{"formula": "Ca2Ti6ZnO12", "sg": "P1", "xc": "ML-HSE06 hybrid DFT", "predicted Eg [eV]": 1.62}
{"formula": "K4ScF7", "sg": "F-43m", "xc": "ML-r2SCAN meta-GGA", "electron band mass [m₀]": 0.64}
{"formula": "a-Si22.3P6.4Ca6.7O59.5N5.2", "xc": "ML-r2SCAN with HSE06's shift", "remark": "a learned potential made the glass; this method failed a lab check", "predicted band gap energy by the Tauc method [eV]": 6.47}
{"formula": "tungsten in palladium at 500 K", "xc": "ML-r2SCAN meta-GGA", "segregation free energy at grain boundaries (ΔF_seg) [eV]": -0.17}
{"formula": "ordered BiTe0.5Se0.5", "sg": "R3m", "xc": "ML-r2SCAN+rVV10", "formation energy per atom [eV per atom]": -0.23}
{"formula": "NdCuCdSe3", "sg": "P2_1/m", "xc": "ML-r2SCAN meta-GGA", "B0 [GPa]": 57}
{"formula": "Rb3Bi2Br9(10-11) surface", "sg": "P-3m1", "case": "from the bulk band edges", "xc": "ML-r2SCAN+rVV10", "ionization energy [eV]": 6.31}
{"formula": "Ti4VFe3", "sg": "P4/mmm", "case": "Fe–Ti antisite pair, charge: 0", "xc": "ML-r2SCAN meta-GGA", "site-exchange energy for two neighboring atoms [eV]": 1.11}
{"formula": "BaZr0.75Ti0.25O3/LaScO3 on SrTiO3(001)", "xc": "an ML model of a dielectric-dependent hybrid + SOC", "remark": "this method failed a lab check", "valence band offset Ev(first layer) − Ev(second layer) [eV]": -0.25}
{"formula": "InGaAs2–a-Hf0.8Al0.2O1.9 interface", "xc": "ML-r2SCAN with hybrid band edges", "remark": "a learned potential made the glass; this method failed a lab check", "conduction band offset (insulator minus the semiconductor) [eV]": 2.98}
{"formula": "Cs2Cd2Br7", "sg": "P1", "xc": "ML-r2SCAN+U+rVV10", "formation energy per atom [eV per atom]": -1.27}
{"formula": "Mg6Al2In2Ga13", "sg": "P3", "xc": "ML-r2SCAN meta-GGA", "shear modulus [GPa]": 16.4}
{"formula": "Mg5Cu4Ag2Pt6Au4", "sg": "P4_2/mnm", "xc": "ML-r2SCAN meta-GGA", "ħω_p [eV]": 5.01}
{"formula": "a-La-Si-Ti-O (cation ratio La:Si:Ti = 53:40:7)", "xc": "ML-r2SCAN+rVV10", "remark": "a learned potential made the glass", "ΔEf [eV per atom]": -3.48}
{"formula": "Zn6In2Cu8NiPd3", "sg": "P4mm", "xc": "ML-r2SCAN meta-GGA", "shear modulus [GPa]": 36.8}
{"formula": "MnGaSi(110) surface", "sg": "I4mm", "xc": "ML-RPBE", "RPBE ΔE_ads(*N) [eV]": -0.16}